Surrogate-model predictions (not simulated directly).

Formula	Symmetry	Method	Maximum theoretical PV efficiency for a 0.5-micrometer-thick absorber (direct absorption only) [%]
B-type Tm2O3	-	ML-r²SCAN shifted to the HSE06 gap	0.0
Ba2YNbO6	C2/m	ML-r²SCAN shifted to the HSE06 gap	0.0
Gd2InGaO6	C2/c, No. 15	ML-r²SCAN shifted to the HSE06 gap	0.0
KLi2Ce2TlBr12	P-31c	ML-r²SCAN+rVV10 shifted to the HSE06 gap	19.5
LaSbO4	C2/c	ML-r²SCAN shifted to the HSE06 gap	0.1
Ge12H9Cl2CuN3S	Cc	ML-r²SCAN+rVV10 shifted to the HSE06 gap	19.2
Ni2MgF6	P21/c	ML-r²SCAN shifted to the HSE06 gap	0.0
CsSH	I4/m, No. 87	ML-r²SCAN+rVV10 shifted to the HSE06 gap	0.0
C13H12F3AsO2	P21, No. 4	ML-r²SCAN+rVV10 shifted to the HSE06 gap	0.0
NaCa2BiO	P4/mmm, No. 123	ML-r²SCAN+rVV10 shifted to the HSE06 gap	24.2
K2Zr2O5	Cm	ML-r²SCAN shifted to the HSE06 gap	0.0
BaSrCdBr6	P-31c	ML-r²SCAN+rVV10 shifted to the HSE06 gap	0.0
Li2CaMn3O8	P4332	ML-r²SCAN+U shifted to the HSE06 gap	0.9
Au16H13Cl4N	P-1, No. 2	ML-r²SCAN+rVV10 shifted to the HSE06 gap	16.6
CuMnAs3O9	P212121, No. 19	ML-r²SCAN+U shifted to the HSE06 gap	2.0
LiHgBr3	Pnma	ML-r²SCAN+rVV10 shifted to the HSE06 gap	1.5
HfCu4Re2O11	C2/c, No. 15	ML-r²SCAN shifted to the HSE06 gap	22.4
K4EuP2S8	Ibam, No. 72	ML-r²SCAN+rVV10 shifted to the HSE06 gap	6.9
Hg3SiO2F6	P-3m1	ML-r²SCAN+rVV10 shifted to the HSE06 gap	0.0
Zn5Ni24FeO30	C2/m, No. 12	ML-r²SCAN+U shifted to the HSE06 gap	1.5
YMo2SbO9	C2/c, No. 15	ML-r²SCAN shifted to the HSE06 gap	0.0
Ba2SrPbO4	P2/m, No. 10	ML-r²SCAN shifted to the HSE06 gap+SOC	3.7
TaNbB12O25	P63/mmc	ML-r²SCAN shifted to the HSE06 gap	2.8
Cu2NF	I41/amd, No. 141	ML-r²SCAN shifted to the HSE06 gap	12.3
Sm2S3	Pnma, No. 62	ML-r²SCAN shifted to the HSE06 gap	14.6
Si2Nb2(NbH)3	Cm, No. 8	ML-r²SCAN+U+rVV10 shifted to the HSE06 gap	10.3
TlTeO2	P2/c, No. 13	ML-r²SCAN+rVV10 shifted to the HSE06 gap	9.4
Sr2Eu2Nb3H4Br8F4	P21, No. 4	ML-r²SCAN+rVV10 shifted to the HSE06 gap	14.2
LiInTa2Se6	C2	ML-r²SCAN+rVV10 shifted to the HSE06 gap	20.5
N10H12CdO8	C2/c, No. 15	ML-r²SCAN+rVV10 shifted to the HSE06 gap	0.0
Cd2YOsO6	P21/c	ML-r²SCAN shifted to the HSE06 gap	10.1
RaCrF4	I4/mcm	ML-r²SCAN+U shifted to the HSE06 gap	0.0